ML estimates for materials that may not exist (not simulated directly).

With ML-HSE06, we obtain for a Tl-on-Mg substitution (Tl_{Mg}) in cubic magnesium titanium oxide (Mg6TiO8) in Fm-3m (remark: further charges may be stable) an ε(1-/0) − Ev of 4.23 eV. Calculations on orthorhombic Ni2GeP in Pbcm with ML-r2SCAN yield an intraband plasma frequency of 5.32 eV. With ML-r2SCAN with HSE06 band edges, we obtain for an O-on-P substitution (O_{P}) in monoclinic CuSi2P3 in Cc (in the growth environment that most promotes this defect) (remark: further charges may be stable) a formation energy for EF in the middle of the band gap of 2.04 eV. Calculations on Au(111) on SrF2(111) (fluorite structure) with ML-r2SCAN+rVV10 with HSE06 band edges yield a ΦBn of 4.55 eV. Calculations on the (100) surface of BaSrSiS4 in C2 (from the bulk band edges) with ML-r2SCAN+rVV10 yield a valence band maximum below the vacuum level of 5.76 eV. Calculations on Li2Zn4W4SiO16F6 in C2/m with ML-r2SCAN yield an electronic dielectric permittivity εel (r2SCAN meta-GGA) of 3.71. With ML-PBEsol, we obtain for the (11-21) surface plane of trigonal palladium telluride (Pd5Te4) in P321 a surface energy σ of 0.62 J/m². With ML-r2SCAN, we obtain for Fe8Sn2Bi in Immm an enthalpy of formation of 0.17 eV atom⁻¹. Calculations on P-3m1 MgCl2(0001) on F-43m BeTe(100), fit 2 with ML-r2SCAN+rVV10 with HSE06 band edges yield a hole barrier from MgCl2 into BeTe of -4.35 eV. With ML-r2SCAN+rVV10, we obtain for K (110) on top of B-ended HfB2 (0001) (remark: this method failed a lab check) an ideal work of separation of 1.99 J/m². Calculations on the AgTaO3/CaHfO3 heterojunction grown on Ba0.5Ca0.5TiO3(001) with an ML model of a dielectric-dependent hybrid+SOC (remark: this method failed a lab check) yield a hole barrier from AgTaO3 into CaHfO3 of 0.99 eV. Calculations on amorphous Ge–Se–S (17 at.% Ge, 56 at.% Se and 27 at.% S) with ML-r2SCAN+D3 (remark: a learned potential made the glass) yield a predicted Eg (without band tails) of 1.93 eV. With ML-r2SCAN+rVV10 with HSE06 band edges, we obtain for monolayer MoS2 on In(001) (remark: this method failed a lab check) a ΦBn of 0.34 eV. Calculations on the Mg2SiO4 (100) [Pnma]/MgPd (110) [Pm-3m] interface with ML-r2SCAN+rVV10 (remark: this method failed a lab check) yield an ideal work of separation of 1.25 J/m². With ML-HSE06+SOC, we obtain for GaAs/Zn0.6875Cd0.3125S on GaAs(001) (remark: this method failed a lab check) an electron barrier from GaAs into Zn0.6875Cd0.3125S of -0.08 eV. Calculations on crystalline ScTiN2 on a SiO2 substrate with ML-r2SCAN (remark: a learned potential made the glass) yield an ideal work of separation with unrelaxed surfaces of 0.94 J/m². Calculations on the InAs0.5N0.5/InGaAs (In fraction 0.5) heterojunction grown on InP(001) with ML-HSE06+SOC (remark: this method failed a lab check) yield an electron barrier from InAs0.5N0.5 into In0.5Ga0.5As of 0.21 eV. Calculations on La14Si2Ge7Se8O31 in Pc with ML-r2SCAN (remark: without LO-TO splitting) yield a highest phonon wavenumber at q = 0 (without LO–TO splitting) of 924 cm^-1. Calculations on orthorhombic zinc titanium oxide (ZnTiO3) in Imma with ML-HSE06, on the structure from r2SCAN+U yield an ε∞ of 4.86. With ML-r2SCAN, we obtain for tetragonal Sr5Zn6CrGa6Pt4 in P-4m2 an incompressibility of 69 GPa. With ML-r2SCAN, we obtain for La and Sn on each other's sites in La3SnPt8 in R3m (charge: 0) a ΔE for site exchange of a nearby atom pair of -0.07 eV. With ML-r2SCAN, we obtain for orthorhombic Mn3Al21Pt10Rh3 intermetallic in Cmmm an enthalpy of formation of -0.95 eV atom⁻¹. With ML-r2SCAN, we obtain for tetragonal TiZnPd2 intermetallic in P4/mmm an intraband plasma frequency of 4.73 eV. With ML-r2SCAN, we obtain for rhombohedral PrBO3 in R-3c a low-frequency dielectric constant of 15.4.